Estimates, from a fitted model

Each compound, then its ML-estimated energy gap [electron-volts]
TlSbP2S6 is 2.30
KDy2IO4 [Cmcm] is 3.66
LaN5Ge0.75Si2.25 is 4.25
neodymium zinc indium sulfide Nd3ZnInS7 is 2.65
GaFe2I4Br3 is 3.04
Zn2O2(SO3) is 5.47
potassium bismuth telluride K9Bi13Te24 is 0.53
thallium iron gallium sulfide TlFe0.9Ga0.1S2 is 1.00